Rough figures, taken from calculations and perturbed at random

| Compound | Symmetry | System | Functional | Trap depth E<sub>c</sub> − E<sub>t</sub> (-2/0) [eV] |
|---|---|---|---|---|
| ordered Hf<sub>0.5</sub>Zr<sub>0.5</sub>O<sub>2</sub> | No. 7 | Y atom occupying a Zr lattice site complexed with a F atom occupying an O lattice site, alloy in an ordered configuration | approximate HSE06 | -0.43 |